Estimates for ideal, clean interfaces

surrogate r²SCAN+rVV10 gives Fm-3m Pd(111) on P4/mmm TiAl(001) a work of interfacial separation of 5.52 J m⁻².

surrogate r²SCAN+rVV10 predicts that the interface between Tl (0001) and rock salt-type VC (110) (remark: this method has passed no lab check, and failed one on pairs that react) has a work of separation (WoS) of 1.83 J m⁻².

surrogate r²SCAN+rVV10 gives Cmcm HfSi2(021) on Pm-3m LaZn(110) a work of interfacial separation of 2.63 J m⁻².

surrogate r²SCAN+rVV10 gives Hf5Ge3 (10-10) (P63/mcm) with a MgAu (100) (Pm-3m) overlayer a work of interfacial separation of 3.2 J m⁻².

surrogate r²SCAN+rVV10 gives ZnTe (111)B (F-43m) with a Hf (0001) (P63/mmc) overlayer (remark: this method failed a lab check: work of separation) a work of interfacial separation of 2.08 J m⁻².

surrogate r²SCAN+rVV10 gives Ti2AlN (0001) (P63/mmc) with a K (111) (Im-3m) overlayer a work of interfacial separation of 1.09 J m⁻².

surrogate r²SCAN+rVV10 gives YMg (110) (Pm-3m) with a TiRu (110) (Pm-3m) overlayer a work of interfacial separation of 3.05 J m⁻².

surrogate r²SCAN+rVV10 gives P6/mmm NdGa2(0001) on Pm-3m Cu3Au(100) a work of interfacial separation of 2.79 J m⁻².

surrogate r²SCAN+rVV10 predicts that VN (100) (Fm-3m) with a ScAl3 (110) (Pm-3m) overlayer has a work of interfacial separation of 2.32 J m⁻².

surrogate r²SCAN+rVV10 gives AgIn5Se8 (001) (P-42m) with a Ta2B (001) (I4/mcm) overlayer (remark: this method failed a lab check: work of separation) a work of interfacial separation of 2.87 J m⁻².

surrogate r²SCAN+rVV10 predicts that BeO2H2 (001) (P212121) with an Ag (111) (Fm-3m) overlayer (remark: this method failed a lab check: work of separation) has a work of interfacial separation of 0.38 J m⁻².

surrogate r²SCAN+rVV10 predicts that P63/mmc Cr2AlC(0001) on P6/mmm YCo5(0001) has a work of interfacial separation of 5.31 J m⁻².

surrogate r²SCAN+rVV10 gives P-6m2 MoP(10-11) on Cmcm ZrSi(111) a work of interfacial separation of 3.4 J m⁻².

surrogate r²SCAN+rVV10 gives Sn (110) (I41/amd) with a PtCoO2 (01-12) (R-3m) overlayer a work of interfacial separation of 1.68 J m⁻².

surrogate r²SCAN+rVV10 gives Sr3Ti2O7 (001) (I4/mmm) with a LaCuOSe (102) (P4/nmm) overlayer a work of interfacial separation of 0.95 J m⁻².

surrogate r²SCAN+rVV10 predicts that CuAl2 (211) (I4/mcm) with a PtGe2 (110) (Pnnm) overlayer has a work of interfacial separation of 1.81 J m⁻².

surrogate r²SCAN+rVV10 gives AlF3 (11-20) (R-3c) with a Ru (10-10) (P63/mmc) overlayer (remark: this method failed a lab check: work of separation) a work of interfacial separation of 0.62 J m⁻².

surrogate r²SCAN+rVV10 gives WC (10-11) (P-6m2) with a HoHg (100) (Pm-3m) overlayer a work of interfacial separation of 3.69 J m⁻².

surrogate r²SCAN+rVV10 gives Tl (10-10) (P63/mmc) with an AcH2 (111) (Fm-3m) overlayer a work of interfacial separation of 0.92 J m⁻².

surrogate r²SCAN+rVV10 gives La2O2S (0001) (P-3m1) with a Cr3C (010) (Pnma) overlayer (remark: this method failed a lab check: work of separation) a work of interfacial separation of 2.2 J m⁻².

surrogate r²SCAN+rVV10 gives Ta2GaC (0001) (P63/mmc) with a PdGe (011) (Pnma) overlayer a work of interfacial separation of 3.52 J m⁻².

surrogate r²SCAN+rVV10 gives ZnCl2 (100) (Pna21) with a PrOBr (001) (P4/nmm) overlayer a work of interfacial separation of 0.3 J m⁻².

surrogate r²SCAN+rVV10 predicts that Li2S (111) (Fm-3m) with an Au (110) (Fm-3m) overlayer (remark: this method failed a lab check: work of separation) has a work of interfacial separation of 0.79 J m⁻².

surrogate r²SCAN+rVV10 predicts that MgPd (100) (Pm-3m) with a TiAl (110) (P4/mmm) overlayer has a work of interfacial separation of 3.5 J m⁻².